Machine-learning estimates, not calculations

| Compound | Case | Functional | Eb (EF at midgap, isolated defects minus complex) [eV] |
|---|---|---|---|
| 4H-silicon carbide | Li_i–C_i complex | ML-estimated HSE06 hybrid DFT | 1.03 |